Properties predicted by machine learning (not simulated directly):

[ML-hybrid DFT (HSE06)] ScY2K3Se6 in C2/m, Sb on the K site (remark: further charges may be stable): (1+/0) donor level above the valence band = 1.55 eV
[ML-r2SCAN with HSE06 band edges] Nb2RaO6 in C2221, O interstitial (remark: further charges may be stable): (0/1−) acceptor level above the valence band = 2.43 eV
[ML-hybrid DFT (HSE06)] tristrontium silicate (Sr3SiO5) in I4/mcm: predicted bandgap energy = 5.46 eV
[ML-DFT (r2SCAN)] Mg2Ba2Na2SiTe3 in P-3m1: ε∞ (r2SCAN) = 6.97
[ML-r2SCAN+rVV10] NiC6I2H4Br2 in Pmc21 (remark: without LO-TO splitting): top zone-centre optical mode = 3005 cm^-1
[ML-DFT (r2SCAN)] Sr11In13Ga2Sn2 in P3: bulk modulus B0 = 34.7 GPa
[ML-DFT (r2SCAN)] crystalline Cu3Cr/a-Al2O3 interface, interfacial oxygen 4.5 nm⁻² (remark: a learned potential made the glass; this method failed a lab check): effective gate work function φm,eff = 5.28 eV
[ML-HSE06 + spin-orbit coupling] junction between InAs and In0.6875Al0.0625Ga0.25P (substrate: In0.8125Al0.1875As(110)) (remark: this method failed a lab check): band offset VBM(InAs) − VBM(In0.6875Al0.0625Ga0.25P) = 0.35 eV